compound, symmetry, method, elastic stiffness constant C13 [GPa]
S3PdAl3Ge2, "P-62m, no. 189", ML-r²SCAN, 39
LaY3MnNb2Fe3, "Immm, no. 71", ML-r²SCAN, 50
TaZn4Ga2Ni2Au, R-3m, ML-r²SCAN, 89
Hf2Pd2P3, "C2/m, no. 12", ML-r²SCAN, 111
HfZr3Al6Ga2Te15O5, P-1, ML-r²SCAN, 15
YZr5Al3, "P6_3/mcm, no. 193", ML-r²SCAN, 48
BaSn2Sb, P4/mmm, ML-r2SCAN+rVV10, 31
Sr3PdIn3Ge2, "P-62m, no. 189", ML-r²SCAN, 36
V7Zn, I4/mmm, ML-r²SCAN, 110
RbScZnTe3, "Cmcm, no. 63", ML-r2SCAN+rVV10, 12
scheelite-type GdAsO4, -, ML-r²SCAN, 108
NdEr3Cr4O12, "Pnma, no. 62", ML-r2SCAN+U, 142
MgMn2GaS6, P1, ML-r2SCAN+U, 40
Ba10Y6Mg2Al9Zn3Ir12, "P-4m2, no. 115", ML-r²SCAN, 36
InSbTe, "Cm, no. 8", ML-r2SCAN+rVV10, 11
PbGe(PO4)2, "P2_1/c, no. 14", ML-r²SCAN, 42
Ca6Sb3P, "P2_1/c, no. 14", ML-r2SCAN+rVV10, 25
La2Mg2In, "C2/m, no. 12", ML-r²SCAN, 20
Zr2Pd5Ni2, "P4/mmm, no. 123", ML-r²SCAN, 142
Ti3Ir5, Cmmm, ML-r²SCAN, 215
Ba4Sr4Mg, I4/m, ML-r²SCAN, 5
CaLaPdSi2, "C2/m, no. 12", ML-r²SCAN, 48
SrSn2Te3, "P-3m1, no. 164", ML-r2SCAN+rVV10, 35
Lu3Sb2Te, P63/mmc, ML-r2SCAN+rVV10, 47
Hf4Sc4SiBi4N, P2/m, ML-r²SCAN, 50
Hg4Rh3Si, "Pmm2, no. 25", ML-r²SCAN, 88
ErAlGe3W7, "C2/m, no. 12", ML-r²SCAN, 131
TiAu4Zn5, "P4/mmm, no. 123", ML-r²SCAN, 128
Ba2Mg2B2TeO10, "Cmce, no. 64", ML-r²SCAN, 68
Co3Zn, Cmmm, ML-r²SCAN, 126
Sc9Sb3Pd10Rh3Pb, "I4mm, no. 107", ML-r²SCAN, 103
GaAlGeSiSe2, R-3m, ML-r2SCAN+rVV10 and r2SCAN, 10